Properties predicted by machine learning for materials that may not exist (not simulated directly)

compound, theory, remark, work of separation W_sep [J/m2]
"TaN(10-11) [P-6m2] deposited on cubic Laves phase MgCu2(111), fit 3", ML-r2SCAN+rVV10, this method failed a lab check, 3.61
TaN(11-20) [P-6m2] deposited on hexagonal AgCoO2(0001), ML-r2SCAN+rVV10, this method failed a lab check, 2.60
tetragonal WSi2(001) deposited on SiC(110) [F-43m], ML-r2SCAN+rVV10, this method failed a lab check, 3.38
TiSi2(010) [Cmcm] deposited on cubic BaTe(100), ML-r2SCAN+rVV10, this method failed a lab check, 0.88
"orthorhombic CaTi2O4(001) deposited on rhombohedral MgTiO3(01-12), fit 3", ML-r2SCAN+rVV10, this method failed a lab check, 1.97
cubic CoGa(110) deposited on tetragonal Sn(100), ML-r2SCAN+rVV10, this method failed a lab check, 1.93
B1 TbTe(100) deposited on hexagonal Ti2GaC(0001), ML-r2SCAN+rVV10, this method failed a lab check, 2.30
I41md TaAs(101) on P63/mmc BN(0001), ML-r2SCAN+rVV10, this method failed a lab check, 0.36
cubic SrTl(110) deposited on D03 LaMg3(100), ML-r2SCAN+rVV10, this method failed a lab check, 1.38
Fm-3m Ag(100) on R-3m KErS2(10-14), ML-r2SCAN+rVV10, this method failed a lab check, 0.78
trigonal SrSb2O6(10-12) deposited on cubic ZrO2(111), ML-r2SCAN+rVV10, this method failed a lab check, 1.35
"I4/mmm Sr3Ti2O7(001) on P63/mmc MoSe2(0001), fit 2", ML-r2SCAN+rVV10, this method failed a lab check, 0.42